Calculated results with some random noise added

We ran approximate HSE06 on the Hf_Al-Zr_Al pair in α-Al2O3 and found that its transition level above valence band (0/-1) is 6.67 eV. When Hf on Si's site next to a vacancy of Si in α-quartz SiO2 is calculated with approximate HSE06 (remark: the host may rearrange around Hf_Si–v_Si(-1); Hf_Si–v_Si(-4) can rearrange into a lower defect; Hf_Si–v_Si(-4) has rearranged away from the named sites; Hf_Si–v_Si(-4) may not be converged; Hf_Si–v_Si can rearrange into a lower defect), the -1/-4 charge-state transition energy above the VBM is 5.59 eV. When a N atom occupying an O site next to a P atom occupying a Si site in zircon, ZrSiO4 is calculated with approximate HSE06, the ε(0/-2) referenced to the valence band edge is 6.34 eV. We ran approximate HSE06 on Al on C's site next to a vacancy of C in diamond and found that its position of the 0/-1 level above the VBM is 1.35 eV. When a nearest-neighbor pair of a missing Ge atom and C at a Si site in SiGe, ordered as zinc blende (the real alloy is random) is calculated with approximate HSE06 (remark: C_Si–v_Ge(+1) can rearrange into a lower defect; C_Si–v_Ge(0) can rearrange into a lower defect; at or just beyond a band edge in HSE06), the position of the +1/0 level above the VBM is 0.56 eV. When Al at a site normally held by Ge next to one Y atom in place of a host Ge atom in hexagonal GeO2 is calculated with approximate HSE06 (remark: Al_Ge–Y_Ge can rearrange into a lower defect; the host may rearrange around Al_Ge–Y_Ge(+2)), the transition level for +2/0 relative to the VBM is 0.43 eV. We ran approximate HSE06 on a single F atom replacing O in the first coordination shell of S substituting for O in monoclinic HfO2 (remark: a level of F_O–S_O may be missing) and found that its location of ε(+1/-1) above the valence band edge is 5.63 eV. We ran approximate HSE06 on an Al_Sn substitution next to substitutional Al on the Sn sublattice in rutile SnO2 and found that its thermodynamic charge transition level (0/-1) from the valence band is 1.08 eV. When a pair made of beryllium at the silicon position and vanadium at the silicon position in 4H-carborundum is calculated with approximate HSE06 hybrid DFT, the trap level Et − Ev (0/−1) is 0.35 eV. When Mg on the Cu sublattice next to Cl at a site normally held by O in cuprite Cu2O is calculated with approximate HSE06 (remark: Cl_O–Mg_Cu can rearrange into a lower defect), the +2/+1 ionization level above the VBM is 1.07 eV. When an oxygen atom at an interstitial site in bixbyite In2O3 is calculated with approximate HSE06, the thermodynamic +1/0 level above the valence band is 1 eV. When Mg on the Ti sublattice directly beside substitutional Al on the Ti site in anatase TiO2 is calculated with approximate HSE06 (remark: the host may rearrange around Al_Ti–Mg_Ti(0)), the position of the 0/-3 level above the VBM is 0.98 eV. When a vacant germanium site beside phosphorus on the germanium site in Ge-I is calculated with approximate HSE06, the transition level for 0/-1 relative to the VBM is -0.05 eV. When the Al-on-Zr substitution immediately neighbouring the W_Hf substitutional defect in HfZrO4 (space group Pc) (an ordered alloy) is calculated with approximate HSE06, the +1/0 ionization level above the VBM is 3.49 eV. When an interstitial Ga atom paired with the Fe_Ga substitutional defect at nearest-neighbour distance in wurtzite GaN is calculated with approximate HSE06 (remark: Fe_Ga–Ga_i(+2) has rearranged away from the named sites; Fe_Ga–Ga_i(+1) has rearranged away from the named sites), the position of the +2/+1 level above the VBM is 1.31 eV. We ran approximate HSE06 on a Si_As substitution paired with a Si_As substitution in zinc-blende BAs and found that its -1/-2 charge-state transition energy above the VBM is 0.48 eV.